melt-quenched amorphous Fe$_{83}$Ga$_{8}$Si$_{9}$ by ML-r2SCAN meta-GGA (remark: a learned potential made the glass; the modulus is about 15% above a fully relaxed glass's) => Young's modulus 143 GPa
melt-quenched amorphous Hf$_{75}$Cu$_{25}$ by ML-r2SCAN meta-GGA (remark: a learned potential made the glass; the modulus is about 15% above a fully relaxed glass's) => Young's modulus 87 GPa
melt-quenched amorphous W$_{61}$Al$_{23}$B$_{16}$ by ML-r2SCAN meta-GGA (remark: a learned potential made the glass; the modulus is about 15% above a fully relaxed glass's) => Young's modulus 224 GPa
amorphous Zr36Mo35Ti29 oxide by ML-r2SCAN+rVV10 (remark: a learned potential made the glass) => Young's modulus 86 GPa
glassy 72.4Al$_{2}$O$_{3}$·27.6TiO$_{2}$ by ML-r2SCAN+rVV10 (remark: a learned potential made the glass) => Young's modulus 158 GPa
amorphous Al34As30B22Ti14 oxide by ML-r2SCAN+rVV10 (remark: a learned potential made the glass) => Young's modulus 72 GPa
amorphous S77Zn23 oxide by ML-r2SCAN+rVV10 (remark: a learned potential made the glass) => Young's modulus 43.2 GPa
amorphous Ge21Te46Se33 by ML-r2SCAN+rVV10 (remark: a learned potential made the glass) => Young's modulus 17.0 GPa
amorphous W35Mo56N9 by ML-r2SCAN meta-GGA (remark: a learned potential made the glass; the modulus is about 15% above a fully relaxed glass's) => Young's modulus 202 GPa
glassy Si$_{0.65}$Sr$_{0.35}$O$_{0.408}$N$_{0.828}$ by ML-r2SCAN+rVV10 (remark: a learned potential made the glass) => Young's modulus 111 GPa
glassy 76.6ZrO$_{2}$·14.3Nb$_{2}$O$_{5}$·9.1HfO$_{2}$ by ML-r2SCAN+rVV10 (remark: a learned potential made the glass) => Young's modulus 126 GPa
amorphous Sb42Ge19S39 by ML-r2SCAN+rVV10 (remark: a learned potential made the glass) => Young's modulus 27.9 GPa
amorphous Al50Ti38Zr12 oxide by ML-r2SCAN+rVV10 (remark: a learned potential made the glass) => Young's modulus 142 GPa
glassy 71ZrO$_{2}$·18.3La$_{2}$O$_{3}$·10.7SiO$_{2}$ by ML-r2SCAN+rVV10 (remark: a learned potential made the glass) => Young's modulus 110 GPa
glassy Ge$_{19}$Sb$_{18}$P$_{16}$Te$_{47}$ by ML-r2SCAN+rVV10 (remark: a learned potential made the glass) => Young's modulus 25.8 GPa
amorphous Hf56Al29Sb15 oxide by ML-r2SCAN+rVV10 (remark: a learned potential made the glass) => Young's modulus 144 GPa
glassy Ge$_{58}$Se$_{35}$S$_{7}$ by ML-r2SCAN+rVV10 (remark: a learned potential made the glass) => Young's modulus 40.0 GPa
glassy Si$_{0.57}$Al$_{0.23}$B$_{0.12}$Ba$_{0.08}$O$_{1.248}$N$_{0.332}$ by ML-r2SCAN+rVV10 (remark: a learned potential made the glass) => Young's modulus 87 GPa
amorphous Hf40Sr34Zr26 oxide by ML-r2SCAN+rVV10 (remark: a learned potential made the glass) => Young's modulus 99 GPa
melt-quenched amorphous Fe$_{72}$Si$_{14}$B$_{14}$ by ML-r2SCAN meta-GGA (remark: a learned potential made the glass; the modulus is about 15% above a fully relaxed glass's) => Young's modulus 170 GPa
glassy 70SiO$_{2}$·30WO$_{3}$ by ML-r2SCAN+rVV10 (remark: a learned potential made the glass) => Young's modulus 49.1 GPa
melt-quenched amorphous Co$_{50}$Fe$_{36}$Si$_{14}$ by ML-r2SCAN meta-GGA (remark: a learned potential made the glass; the modulus is about 15% above a fully relaxed glass's) => Young's modulus 164 GPa
glassy 69HfO$_{2}$·21TiO$_{2}$·10GeO$_{2}$ by ML-r2SCAN+rVV10 (remark: a learned potential made the glass) => Young's modulus 136 GPa
glassy 67MgO·33HfO$_{2}$ by ML-r2SCAN+rVV10 (remark: a learned potential made the glass) => Young's modulus 135 GPa